Rough figures, taken from calculations and perturbed at random.

Checked the approximate hybrid DFT (HSE06) pairing energy for Al_Hf⁰ + F_O⁺ ⇌ (Al_Hf-F_O)⁺ (positive means attraction) for the Al_Hf–F_O center in HfO4Zr (Pc, no. 7, ordered arrangement of the alloy atoms) and got about 0.13 eV.
If you need the pairing energy for Fermi level at the conduction band minimum (positive means attraction) for Ga on Sb's site next to Si on Sb's site in zinc-blende GaSb (F-43m), approximate hybrid DFT (HSE06) gives -0.59 eV.
The approximate hybrid DFT (HSE06) result for the pairing energy for Ge_Al⁻ + Ti_Al⁰ ⇌ (Ge_Al-Ti_Al)⁻ (positive means attraction) of the Ge_Al–Ti_Al center in alpha-Al2O3 is about 0.50 eV.
We report the approximate hybrid DFT (HSE06) pairing energy for Fermi level at the valence band maximum (positive means attraction) for the In_Zn–Sn_Zn center in wurtzite OZn (P6_3mc, no. 186) as -0.74 eV.
Applied to the H_i–O_i center in C-type O3Y2, approximate hybrid DFT (HSE06) gives the pairing energy for H_i⁺ + O_i⁰ ⇌ (H_i-O_i)⁺ (positive means attraction) as about 0.31 eV.
Going by approximate hybrid DFT (HSE06), the pairing energy for Ge_Y³⁻ + H_i⁻ ⇌ (Ge_Y-H_i)⁴⁻ (positive means attraction) for the Ge_Y–H_i center in cubic O3Y2 (Ia-3, no. 206) (remark: some electrons of Ge_Y–H_i(-4) may be the host's own; some electrons of Ge_Y(-3) may be the host's own) should be -0.74 eV.
Checked the approximate DFT (r2SCAN) pairing energy for Ge_Si⁰ + O_i⁻ ⇌ (Ge_Si-O_i)⁻ (positive means attraction) for the Ge_Si–O_i center in low quartz (O2Si) and got 0.7 eV.
The entry for the Cl_C–H_i center in 4H-CSi records the approximate hybrid DFT (HSE06) pairing energy for Cl_C²⁺ + H_i⁻ ⇌ (Cl_C-H_i)⁺ (positive means attraction) as about 1.46 eV.
In the approximate hybrid DFT (HSE06) description of P on Ge's site next to Sb on Ge's site in diamond-cubic Ge (Fd-3m), the pairing energy for P_Ge⁺ + Sb_Ge⁺ + 2 e⁻ ⇌ (P_Ge-Sb_Ge)⁰ (positive means attraction) is about 0.32 eV.
